Estimates, from a fitted model

For each compound: ML-estimated band gap [eV]; ML-estimated characteristic Debye temperature [K]; ML-estimated volume modulus [GPa]; ML-estimated coefficient of thermal conductivity [W/(cm K)]
CuGa0.6Cr0.4O2: 2.9 460 170 0.0408
Cu4O3Rb: 1.6 210 38.5 0.0151
Li5O4Ru [Pbca]: 1.3 570 84 0.0452
Cd0.2Pm1.8O3: 4.8 380 140 0.0219
AgPS10Ta2: 1.8 200 24.9 0.0147
Pb0.03Cd0.97I2 [P63mc]: 3.3 120 18.4 0.0069
CaSc0.1Mg1.9N2: 3.2 660 106 0.072
Yb0.18Sr0.82RhBr5: 1.9 140 17.2 0.0057
Cu3NbS3.98Se0.02: 2.6 290 43.0 0.0394
SmSCl: 2.9 260 60 0.0136
AlH2C6S4Br4N2: 2.8 180 9.9 0.0168
AgB3As0.2P1.8S10 [I41/a]: 2.6 250 19.7 0.0172
Cd0.07Zn0.93Te: 2.2 220 49.4 0.056
Cs4Hg3Se17Sn6: 1.9 140 17.9 0.00442
Hg3Sb0.2Bi0.8AsS3: 1.3 140 32.1 0.00420
B2Ba2ClO6Y: 5.5 340 71 0.0220
CeMnAsS0.94F0.06: 0.77 260 61 0.0328
Cs4Te6 [P-4]: 1.0 120 12.8 0.0055
Hf0.88Ti0.12Se2: 0.80 200 36.9 0.0349
GdNdO8P2: 7.4 470 130 0.0363
CuIrO6Y2: 0.73 390 168 0.0403
Li0.97Tl0.03CrO2: 3.0 650 150 0.0494
CeSb0.7In2.3S6: 1.6 240 46.6 0.0073
CuOP: 1.6 340 70 0.0351
Cd2Nd3As3O14 [R-3m]: 4.1 370 111 0.0216
Gd12SnAs12Cd3S4: 0.9 250 69 0.0136
Bi3N2.94Ag0.06O2: 1.4 190 50 0.0275
Cl2CrFe2O11: 2.3 320 33.0 0.0228
Bi4Na12Si3Te18: 0.9 150 21.8 0.00421
GeIn5Sb3Te: 0.26 190 47.0 0.0223
LiB5PbO9: 4.1 470 64 0.0251
MgNbO9Sr3Ta: 3.9 470 146 0.0249